Task: estimate the ML-DFT-r2SCAN result for MgAg2Au (space group I-4m2).
Answer: imaginary part of the interband dielectric function at 2 eV 2.75